Properties predicted by machine learning for known or invented materials (not first-principles results)

ZrZn gate on hafnium oxide by ML-DFT-r2SCAN (remark: a learned potential made the glass) → work of separation W$_{sep}$ without relaxation 2.75 J/m²
rhenium gate on hafnium oxide, with 2 O/nm² at the interface by ML-DFT-r2SCAN (remark: a learned potential made the glass) → work of separation W$_{sep}$ without relaxation 2.52 J/m²
crystalline Ir3Pt on amorphous Al2O3 with 7 O/nm² between them by ML-DFT-r2SCAN (remark: a learned potential made the glass) → work of separation W$_{sep}$ without relaxation 1.36 J/m²
crystalline Ti$_{3}$Pd gate on hafnium oxide by ML-DFT-r2SCAN (remark: a learned potential made the glass) → work of separation W$_{sep}$ without relaxation 4.12 J/m²
Al$_{3}$Ca gate on zirconia, with 2 O/nm² at the interface by ML-DFT-r2SCAN (remark: a learned potential made the glass) → work of separation W$_{sep}$ without relaxation 2.59 J/m²
AgIn gate on hafnium oxide by ML-DFT-r2SCAN (remark: a learned potential made the glass) → work of separation W$_{sep}$ without relaxation 0.47 J/m²
Ir$_{3}$Os gate on hafnium oxide by ML-DFT-r2SCAN (remark: a learned potential made the glass) → work of separation W$_{sep}$ without relaxation 1.96 J/m²
Al$_{3}$Mo gate on zirconia by ML-DFT-r2SCAN (remark: a learned potential made the glass) → work of separation W$_{sep}$ without relaxation 1.90 J/m²
triniobium aluminide gate on silica by ML-DFT-r2SCAN (remark: a learned potential made the glass) → work of separation W$_{sep}$ without relaxation 1.45 J/m²
crystalline Ag3Tc on amorphous Al2O3 by ML-DFT-r2SCAN (remark: a learned potential made the glass) → work of separation W$_{sep}$ without relaxation 0.84 J/m²
Ru$_{3}$Nb gate on zirconia by ML-DFT-r2SCAN (remark: a learned potential made the glass) → work of separation W$_{sep}$ without relaxation 2.59 J/m²
crystalline MoPt gate on hafnium oxide by ML-DFT-r2SCAN (remark: a learned potential made the glass) → work of separation W$_{sep}$ without relaxation 2.73 J/m²